At the ML-r2SCAN+rVV10 level, bilayer SnH (remark: this method failed a lab check) shows a work of separation of 0.279 J m-2.